La₁₈Ga₁₀CoAs₆ (space group #65); ML-r2SCAN; shear modulus 30.4 GPa
C₁₂H₁₂ScIN₈Pb (space group #2); ML-r2SCAN+rVV10; shear modulus 6.0 GPa
LaSiC6 (space group P6/mmm); ML-r2SCAN; shear modulus 74 GPa
Sr₇Zn₃Cu₉Au₅ (space group #47); ML-r2SCAN; shear modulus 22.8 GPa
PaIrSi (space group #62); ML-r2SCAN; shear modulus 67 GPa
Mg₃AlO (space group #221); ML-r2SCAN; shear modulus 34.9 GPa
CaPt2Mg2 (space group I4/mmm); ML-r2SCAN; shear modulus 30.0 GPa
CdSc₂Se₄ (space group #74); ML-r2SCAN; shear modulus 25.7 GPa